ML estimates for materials that may not exist

[ML-HSE06 + spin-orbit coupling] interface of ZnO with In0.3125Al0.6875N on ZnO(10−10) (remark: this method failed a lab check): hole barrier from the first layer into the second = 0.1 eV
[ML-r2SCAN, quasi-harmonic to first order] rhombohedral BiLa2Te in R-3m, #166: mean linear thermal expansion at 300 K by r2SCAN = 11 10⁻⁶/K
[ML-r2SCAN+rVV10] tetragonal TlRb2FrAt4 in P4/mmm, #123: predicted band gap = 2.7 eV
[ML-HSE06 on a learned potential's paths] Ag2HgSiS4 in Pmn21, Hg migration by the interstitial mechanism, charge: 1, path: the easiest: migration barrier = 0.4 eV
[ML-r2SCAN+rVV10] InGaAl2O6 in C2/c: hole mass = 2.7 m_e
[ML-r2SCAN+rVV10 with HSE06 band edges] Pa-3 SrN2O6(100) on a Pm-3m SrTiO3(110) substrate: valence offset (film less substrate) = -1.7 eV
[ML-r2SCAN meta-GGA] cubic BaCuMgDy in F-43m, #216: phonon-limited resistivity at 300 K = 53 μΩ cm
[an ML model of the study of adsorption in HSE06 (starting from r2SCAN's structures)] tetragonal Ni4TbCaSi4(001) in P4mm, #99: adsorption energy of H by HSE06 = -0.4 eV
[ML-HSE06 hybrid DFT] SrAu2VF8 in C2/m: predicted band gap = 1.1 eV
[ML-r2SCAN meta-GGA] Nb4Ni2N in Fd-3m: phonon-limited resistivity at 300 K = 107 μΩ cm
[ML-r2SCAN meta-GGA] rhombohedral PdCo in R-3m, #166: shear modulus = 72 GPa
[ML-r2SCAN meta-GGA] FeTi gate electrode on a-Al2O3, with 2 O/nm² at the interface (remark: a learned potential made the glass): unrelaxed work of separation = 3.2 J/m²